crystal, space group, system, method, remark, result
In2CI2, P-3m1, -, ML-r2SCAN+rVV10, -, electron mass (in the ab plane) 0.225 m_e
Rb2SeBr6, P-1, -, ML-r2SCAN+rVV10 shifted to the HSE06 gap, -, direct absorption at 589 nm 0.0 per μm
K2LiInP2, Ibam, (101) surface, ML-r2SCAN+rVV10, -, filled surface states above valence top 0.159 eV
non-crystalline Ca–Ti (64 at.% Ca and 36 at.% Ti), -, -, ML-DFT (r2SCAN), a learned potential made the glass, mean bond length 3.532 Å
tetragonal AgAl5S8, "P-42m, No. 111", -, ML-r2SCAN+rVV10, -, estimated least direct gap slope with log volume 0.29 eV
orthorhombic InV6Si6, "Amm2, No. 38", -, ML-DFT (r2SCAN), "probably metallic, and in good metals electrons carry most of the heat", minimum lattice thermal conductivity 1.60 W/(m K)
triclinic La12Te4SCl2O12F10, "P-1, No. 2", -, ML-r2SCAN+rVV10, -, volume 18.2 Å³/atom
rhombohedral InGa2Ag3S6, "R32, No. 155", -, ML-DFT (r2SCAN), -, volume 21.8 Å³/atom
Ca(001)/C49-type ZrSi2(001) interface, -, -, ML-r2SCAN+rVV10, -, spacing 2.05 Å
Sr12Ag6N, R-3, -, ML-DFT (r2SCAN), -, density 4.08 g/cm³
triclinic Sr4La2Si3Ag6Se13O3, "P1, No. 1", -, ML-r2SCAN+rVV10 and r2SCAN, -, hole polaron binding 46 meV
monoclinic BaBiO3(10-1) with a rhombohedral CuGaO2(01-12) overlayer, -, -, ML-r2SCAN+rVV10, -, interface dipole 0.44 eV